1. Ga2ZnDy2O7 (Pnnm, No. 58): ML-r²SCAN (remark: without LO-TO splitting) highest-frequency Γ mode without LO–TO splitting 745 1/cm
2. Fe3Y2La4Te12 (P-1, No. 2): ML-r²SCAN+rVV10 (remark: without LO-TO splitting) highest-frequency Γ mode without LO–TO splitting 199 1/cm
3. AlMgLiF6 (P-31c, No. 163): ML-r²SCAN (remark: without LO-TO splitting) highest-frequency Γ mode without LO–TO splitting 661 1/cm
4. Nb2BaN4 (Pna21, No. 33): ML-GGA-PBEsol (remark: without LO-TO splitting) highest-frequency Γ mode without LO–TO splitting 948 1/cm
5. TiRe2O9 (Cmc21): ML-r²SCAN+U+rVV10 (remark: without LO-TO splitting) highest-frequency Γ mode without LO–TO splitting 1078 1/cm
6. distrontium stannate (Pbam, No. 55): ML-r²SCAN (remark: without LO-TO splitting) highest-frequency Γ mode without LO–TO splitting 587 1/cm
7. Mg3SrGe2 (Pmc21, No. 26): ML-r²SCAN (remark: without LO-TO splitting) highest-frequency Γ mode without LO–TO splitting 279 1/cm
8. La3LiSiS7 (P63, No. 173): ML-r²SCAN+rVV10 (remark: without LO-TO splitting) highest-frequency Γ mode without LO–TO splitting 555 1/cm